Estimates, from a fitted model

# ML-estimated elastic constant c44 [GPa]
MoTiMn: 63
CoGe₂: 61
VNbB: 182
Mg₃Ag: 22.8
TlCr3: 56
CoPPt: 68
YNi₂B₂O₀.₃₂N₀.₆₈: 89
As₀.₉₆Si₀.₀₄: 21.9
GePb: 28.1
CoSiNi₂: 115
RbIn (P63mc): 7.5
CoEu (No. 221): 21.2
HfP: 64
Nd₀.₅₉Ho₀.₄₁: 19.3
Ni₃CuF₈: 47.6
CsNa3Yb3NdS8: 23.9
Ti₂Dy₂S₇: 42.1
Pb₅Er₃F₁₉ (No. 140): 28.5
Sn₂Na₂S₅: 17.5
Zn3Ga: 33.2
LuCd₂: 36.9
Mg₃Ge (No. 194): 23.9
Ho₀.₉₅Dy₀.₀₅Ni₂B₂C: 62
CS: 1.29